Surrogate-model predictions

Task: estimate the surrogate r2SCAN+rVV10 result for cubic Ti3AlC(111)/cubic Ti2C(111).
Answer: work of interfacial separation 6.05 J/m^2

Task: estimate the surrogate r2SCAN+rVV10 result for Mg(0001)/SnO2(110) (remark: this method failed a lab check: a work of adhesion's change between two substrates).
Answer: work of separation (WoS) 2.56 J/m^2

Q: What does surrogate r2SCAN+rVV10 give for cubic MgCu2(100)/cubic V3Sb(111)?
A: The work of interfacial separation is 3.08 J/m^2.

Task: estimate the surrogate r2SCAN+rVV10 result for Ca(001)/B-terminated Ta2B(001) (remark: this method has passed no lab check, and failed one on pairs that react).
Answer: work of separation (WoS) 2.33 J/m^2

Q: What does surrogate r2SCAN+rVV10 give for P-6m2 MoC(11-20) on Pbcn Rh2O3(100) (remark: this method failed a lab check: work of separation)?
A: The work of interfacial separation is 3.83 J/m^2.

Task: estimate the surrogate r2SCAN+rVV10 result for orthorhombic CrB4(100)/hexagonal Mg(0001).
Answer: work of interfacial separation 2.97 J/m^2

Q: What does surrogate r2SCAN+rVV10 give for I-43m Pd16S7(110) on Im-3m W(110)?
A: The work of interfacial separation is 4.23 J/m^2.

Q: What does surrogate r2SCAN+rVV10 give for hexagonal Zr(0001)/cubic AlSb(100) (remark: this method failed a lab check: work of separation)?
A: The work of interfacial separation is 2.47 J/m^2.